Values estimated by a neural network:

Task: estimate the ML-r2SCAN with HSE06 band edges result for the Si (110)/Sc5Si3 interface, with Hf segregated at the interface (remark: this method failed a lab check).
Answer: Schottky barrier Φn 0.2 eV

Task: estimate the ML-DFT (r2SCAN) result for RhIr3Sb4Se4 (No. 146).
Answer: incompressibility 138 GPa

Task: estimate the ML-hybrid DFT (HSE06) result for PtSb2S4 (No. 12).
Answer: optical dielectric constant 10

Q: What does ML-r2SCAN+rVV10 give for BaCdTe2 (No. 62) (remark: without LO-TO splitting)?
A: The highest phonon wavenumber at q = 0 (without LO–TO splitting) is 176 cm⁻¹.

Task: estimate the ML-DFT (r2SCAN) result for a (10-11)-oriented CaBi2O4 surface (No. 143).
Answer: γ_surf 0.4 J/m2

Q: What does ML-r2SCAN+rVV10 with HSE06 band edges give for ferroelectric orthorhombic HfO2 (110) with a cubic K2Se (111) overlayer?
A: The valence band lineup (film measured from the substrate) is 1.6 eV.

Task: estimate the ML-DFT (r2SCAN) result for the (104) surface of Cr4MnAl (P4/mmm).
Answer: work function φ 4.6 eV

Task: estimate the ML-DFT (r2SCAN) result for Rh4SnAu3 (No. 6).
Answer: incompressibility 188 GPa

Task: estimate the ML-r2SCAN+rVV10 result for α-Pt2Si (101) on top of cubic Ge (100) (remark: this method failed a lab check).
Answer: separation work 2.2 J/m2

Q: What does ML-r2SCAN+rVV10 give for bilayer Pb5Se2Br6 (remark: this method failed a lab check)?
A: The interfacial work of separation is 0.24 J/m2.

Task: estimate the ML model of a dielectric-dependent hybrid with spin–orbit coupling result for LaAl0.5Y0.5O3/Sr0.5Ca0.5Zr0.5Ti0.5O3, coherently strained to (001)-oriented La0.5Bi0.5InO3 (remark: this method failed a lab check).
Answer: conduction band lineup (second layer measured from the first layer) -2.3 eV

Task: estimate the ML-r2SCAN with HSE06 band edges result for substitutional nitrogen on the antimony site (NSb) in Sr3Ga3SbSi2O14 (No. 150) (remark: further charges may be stable).
Answer: trap level Et − Ev (0/−1) 2.9 eV